ordered Nb1.75Ta0.25Ti3 [P-6m2] was studied in ML-r2SCAN, where its predicted band gap equals 0.0 eV.
Within ML-r2SCAN with HSE06 band edges, AlAs(001) with a VRh3 overlayer (remark: this method failed a lab check) is found to have an electron barrier of 0.9 eV.
Within ML-DD-RSH-CAM, an O vacancy defect (VO) in Hf2Ba3O7 [I4/mmm] (remark: further charges may be stable) is found to have a transition level above valence band (+1/0) of 5.2 eV.
Os(0001) on LaInO3(001) (orthorhombic perovskite structure) was studied in ML-r2SCAN+rVV10 with HSE06 band edges, where its electron barrier equals 1.6 eV.
Within ML-r2SCAN, BaB2S3O13 [Pnma] is found to have a static dielectric constant of 5.9.
Within ML-r2SCAN, Ni3MgGe2F12 [Pca21] is found to have a mean electron effective mass of 13 m_e.
Within ML-r2SCAN, Rh2Si3Bi [R-3m] is found to have a plasma frequency of 4.9 eV.
Within ML-PBEsol, FeHf4C3P2 [P21/m] is found to have a phonon-limited resistivity at 300 K of 39 μΩ cm.
Within ML-HSE06 with spin-orbit coupling where it matters, over all directions, HfAg2Te3 [C2/m] (carriers: electrons) is found to have a mean electron effective mass of 0.7 m_e.
The (010) surface of Ca2HoInSe5 [Cmc21] (from the bulk band edges) was studied in ML-r2SCAN+rVV10 (remark: 4f levels left out), where its ionization energy equals 6.3 eV.
A Sr vacancy defect (VSr) in SrS3 [Cmcm] was studied in ML-r2SCAN with HSE06 band edges (remark: further charges may be stable), where its transition level above valence band (+1/0) equals 0.1 eV.
A (001) slab of BeAg2SiSe4 [I-42m] (from the bulk band edges) was studied in ML-r2SCAN+rVV10, where its ionization energy equals 4.6 eV.
Within ML-r2SCAN, a (0001) slab of Fe9ZrSc2 [R-3m] is found to have a work function of 3.2 eV.
Within ML-r2SCAN, a neutral Ru vacancy in Ru4Si3 [Pnma] (Ru-rich) is found to have a formation energy of 1.3 eV.
Pb in Pt at 650 K was studied in ML-r2SCAN, where its free energy of segregation to grain boundaries equals -0.6 eV.
Within ML-r2SCAN+rVV10, Sr2PbS4 [Ama2] is found to have a hole mass of 1.8 m_e.
Within ML-r2SCAN, gold containing dissolved scandium at 550 kelvin is found to have a free energy of segregation to grain boundaries of -0.2 eV.
The (101) surface of Ti4FeZnAl2 [Pmmm] was studied in ML-r2SCAN, where its work function equals 4.0 eV.
AlSb2TeSe3 [P212121] was studied in an ML model of an optimally tuned hybrid with spin-orbit coupling, where its predicted band gap equals 1.3 eV.
Within ML-r2SCAN, a (210) slab of Li2SrBaSb2 [Pna21] is found to have a surface energy of 0.6 J/m2.
Within ML-r2SCAN, MnW2V [F-43m] is found to have a plasma frequency of 3.8 eV.
Within ML-r2SCAN+rVV10, a-SiB (atomic ratio Si:B = 69:31, density 2.336 g/cm³) (remark: a learned potential made the glass) is found to have a formation energy of 0.3 eV/atom.
Sc3Ca3AtCl2O6 [P-1] was studied in ML-r2SCAN, where its mean electron effective mass equals 1.7 m_e.
an amorphous SiO2/HfO2 gate stack with 75% Pb–25% Nb oxide dipole layer was studied in ML-r2SCAN (remark: a learned potential made the glass; this method failed a lab check; the HfO2 is largely crystalline), where its threshold shift equals -0.73 V.
Within an ML model of a dielectric-dependent hybrid+SOC, the interface of KTaO3 with LaGa0.5Sc0.5O3, strained to BaTiO3 (001) (remark: this method failed a lab check) is found to have an electron barrier from the first layer into the second of 2.9 eV.
Within ML-r2SCAN+rVV10 with HSE06 band edges, the interface between Pb(111) and MgSiN2(100) is found to have an electron barrier of 3.3 eV.
Within ML-r2SCAN, a (0001) slab of WScBaKO6 [P3m1] (from the bulk band edges) is found to have an ionization energy of 4.4 eV.
the interface of β-In0.5Ga1.5O3 with β-Al0.25In0.5Ga1.25O3, strained to β-Ga2O3 (010) was studied in an ML model of a dielectric-dependent hybrid+SOC (remark: this method failed a lab check), where its hole barrier from the first layer into the second equals -0.1 eV.
La(111) on CaWO4(001) (scheelite structure) was studied in ML-r2SCAN+rVV10 (remark: this method failed a lab check), where its work of separation equals 1.5 J/m².
In4Sb3Te [I-42m] was studied in ML-r2SCAN, where its phonon-limited resistivity at 300 K equals 54 μΩ cm.
a SrTiO3(110) [Pm-3m]/Ac(100) [Fm-3m] stack was studied in ML-r2SCAN+rVV10 (remark: this method failed a lab check), where its work of separation equals 2.0 J/m².
Within ML-r2SCAN, Ir in Ni at 800 K is found to have a free energy of segregation to grain boundaries of -0.2 eV.